Approximate values from a learned model for real and hypothetical materials (not simulated directly)

InGaAs (In fraction 0.125)/ZnMgS (Zn fraction 0.375) interface grown on GaP0.9375Sb0.0625(001) by ML-HSE06 + SOC (remark: this method failed a lab check) -> CBO (Zn0.375Mg0.625S relative to In0.125Ga0.875As) 0.35 eV
BaCl2·2H2O (space group P21/c), (001) surface by ML-r2SCAN -> VBM depth below vacuum 7.13 eV
Hf3Se3S4 (space group P3m1) by ML-HSE06 -> ε_∞ 7.92
Tc2Os3C (space group P-3m1), (0001) surface by ML-r2SCAN -> work function Φ 5.38 eV
NaPbSnMoO6 (space group P2_1) by ML-r2SCAN -> K_0 135 GPa
Ir(001)/KBr(001) stack by ML-r2SCAN+rVV10 (remark: this method failed a lab check) -> interface separation energy 0.61 J m-2
amorphous AsTeS (atomic ratio As:Te:S = 28:14:58) by ML-r2SCAN with HSE06's shift (remark: a learned potential made the glass; this method failed a lab check) -> estimated E_g (Tauc) 1.50 eV
ScV4Fe3O16 (space group C2/c), (001) surface, from the bulk band edges by ML-HSE06 -> VBM depth below vacuum 8.50 eV
amorphous Al–Hf–O–N (42.6 at.% Al, 1.8 at.% Hf, 31.7 at.% O and 23.9 at.% N) by ML-r2SCAN with HSE06's shift (remark: a learned potential made the glass; this method failed a lab check) -> estimated E_g (Tauc) 4.31 eV
TaVFe (space group Imma), (110) surface by ML-r2SCAN -> work function Φ 4.05 eV
amorphous Hf79Fe15Zr6 oxide by ML-r2SCAN+rVV10 (remark: a learned potential made the glass) -> mass density 8.79 g/cm3
Bi3AsS6 (space group P2_1/m), native sulfur interstitial by ML-HSE06 (remark: further charges may be stable) -> (+/0) charge transition level above the VBM 0.59 eV
C3H3ThNiO6 (space group Cc) by ML-r2SCAN+U+rVV10 -> shear elastic modulus 27.1 GPa
Al6In2CO (space group P4/mmm) by ML-r2SCAN -> estimated bandgap energy 0.00 eV
Cs2Ag2NpTe4 (space group C2/m) by ML-r2SCAN+rVV10 -> average electron effective mass 4.2 m_e
AgRe/a-Al2O3 interface by ML-r2SCAN (remark: a learned potential made the glass; this method failed a lab check) -> effective workfunction Φ_eff 4.04 eV